Machine-learning estimates, not calculations

Within ML-estimated HSE06 hybrid DFT, silicon on the lanthanum site paired with nitrogen on the oxygen site in rhombohedral LaAlO<sub>3</sub> [R-3c] is found to have an E<sub>b</sub> ((N<sub>O</sub>-Si<sub>La</sub>)<sup>+</sup> formed from N<sub>O</sub><sup>0</sup> + Si<sub>La</sub><sup>+</sup>, positive = bound) of 0.62 eV.
Within estimated HSE06 hybrid DFT, the oxygen self-interstitial paired with beryllium on the hafnium site in monoclinic HfO<sub>2</sub> [P2<sub>1</sub>/c] (remark: shallow levels aren't counted) is found to have a (2−/−) CTL above the VBM of 1.97 eV.
Nickel in an interstitial position paired with antisite silicon on the carbon sublattice in 4H-SiC [P6<sub>3</sub>mc] was studied in estimated HSE06 hybrid DFT, where its E<sub>b</sub> ((Si<sub>C</sub>-Ni<sub>i</sub>)<sup>0</sup> formed from Si<sub>C</sub><sup>0</sup> + Ni<sub>i</sub><sup>0</sup>, positive = bound) equals 0.56 eV.
Within estimated HSE06 hybrid DFT, manganese in an interstitial position paired with substitutional indium in Si is found to have an E<sub>b</sub> ((In<sub>Si</sub>-Mn<sub>i</sub>)<sup>0</sup> formed from In<sub>Si</sub><sup>-</sup> + Mn<sub>i</sub><sup>+</sup>, positive = bound) of 0.71 eV.
Cobalt in an interstitial position paired with a single vacancy in Ge was studied in ML-estimated HSE06 hybrid DFT, where its E<sub>b</sub> (neutral defects, positive = bound) equals 1.84 eV.
Within ML-predicted HSE06 hybrid DFT, Cd on Zr's site next to a vacancy of Zr in monoclinic ZrO2 [P21/c] is found to have an E<sub>b</sub> ((Cd<sub>Zr</sub>-V<sub>Zr</sub>)<sup>-</sup> formed from Cd<sub>Zr</sub><sup>-</sup> + V<sub>Zr</sub><sup>0</sup>, positive = bound) of 0.92 eV.